Predictions of a model fitted to DFT for materials that may not exist:

According to ML-r2SCAN, Hf2Fe2Rh2InGe (P-4m2) has a width of the photon-energy range with hyperbolic dispersion of 0.000 eV.

At the ML-r2SCAN level, Re7Bi3 (P6_3mc) shows a reflectance (λ = 450 nm) of 53.4 %.

According to ML-r2SCAN, SrMgSn2O6 (P4_2/nmc) has an estimated minimum vertical gap between the valence and conduction bands of 2.74 eV.

At the ML-r²SCAN+U and HSE06 level, Ba3FeTaO7 (P3m1) shows a largest piezoelectric shear constant d of 13.3 pC/N.

According to ML-r2SCAN, Ba4Sr6Cu2Ge3As10 (P2_1/c) has an estimated volume deformation potential of the minimum direct band gap of 0.26 eV.

According to ML-r2SCAN, Ca3GaRhO6 (R3m) has an estimated volume deformation potential of the minimum direct band gap of -3.66 eV.

At the ML-r2SCAN level, LaRhMg (P21/c) shows a reflectance (λ = 650 nm) of 51.3 %.

According to ML-r2SCAN, MoPd6Sn (P4/mmm) has a fraction of daylight transmitted by a 10-nm-thick film of 13.5 %.